Learned estimates of DFT results for known or invented materials (not simulated directly).

- Ti-Ta-Bi compound Ti2TaBi (space group P4/mmm), single Ta ↔ Ti site swap, charge: 0: ML-r2SCAN defect formation energy E_form of a closely spaced antisite pair 0.3 eV
- cobalt ruthenium tungsten oxide CoRu17W17O2 (space group I4/m), single Co ↔ O site swap, charge: 0: ML-r2SCAN defect formation energy E_form of a closely spaced antisite pair 1.2 eV
- bismuth actinium sulfide BiAc3S6 (space group P21/m), single Bi ↔ Ac site swap, charge: 0: ML-r²SCAN+rVV10 defect formation energy E_form of a closely spaced antisite pair 0.3 eV
- strontium yttrium bismuth phosphide Sr2Y3Bi6P2 (space group C2), single Bi ↔ Y site swap, charge: 0: ML-r²SCAN+rVV10 defect formation energy E_form of a closely spaced antisite pair 2.6 eV
- silicon disulfide (SiS2) (space group P42/nmc), single Si ↔ S site swap, charge: 0: ML-r²SCAN+rVV10 defect formation energy E_form of a closely spaced antisite pair 4.9 eV
- calcium scandium sulfide Ca6ScS8 (space group P4mm), single Sc ↔ Ca site swap, charge: 0: ML-r2SCAN defect formation energy E_form of a closely spaced antisite pair 0.0 eV
- Mn-Ni-In compound MnNiIn (space group P-62m), single In ↔ Ni site swap, charge: 0: ML-r2SCAN defect formation energy E_form of a closely spaced antisite pair 1.1 eV
- K4Sc3BiS8 (space group R-3m), Bi and Sc on each other's sites, charge: 0: ML-r²SCAN+rVV10 defect formation energy E_form of a closely spaced antisite pair 0.0 eV
- La-Pd-Zn compound LaPd9Zn3 (space group C2/m), single La ↔ Pd site swap, charge: 0: ML-r2SCAN defect formation energy E_form of a closely spaced antisite pair 2.3 eV
- SmCd (space group Pm-3m), Cd and Sm on each other's sites, charge: 0: ML-r2SCAN defect formation energy E_form of a closely spaced antisite pair 1.5 eV
- Pb2ZrTiO6 (space group I4mm), Ti and Zr on each other's sites, charge: 0: ML-r2SCAN defect formation energy E_form of a closely spaced antisite pair -0.1 eV
- FePd2SiTe4 (space group I-42m), single Pd ↔ Fe site swap, charge: 0: ML-r²SCAN+rVV10 defect formation energy E_form of a closely spaced antisite pair 0.2 eV
- mercury sulfide (HgS) (space group P6422), single Hg ↔ S site swap, charge: 0: ML-r²SCAN+rVV10 defect formation energy E_form of a closely spaced antisite pair 2.7 eV
- monoclinic neodymium niobate, single Nd ↔ Nb site swap, charge: 0: ML-r2SCAN defect formation energy E_form of a closely spaced antisite pair 3.1 eV
- nickel iron selenide Ni3FeSe4 (space group P-43m), single Se ↔ Fe site swap, charge: 0: ML-r2SCAN defect formation energy E_form of a closely spaced antisite pair 3.5 eV
- aluminum titanium sulfide AlTi3S6 (space group Cmmm), single Al ↔ Ti site swap, charge: 0: ML-r2SCAN defect formation energy E_form of a closely spaced antisite pair 0.4 eV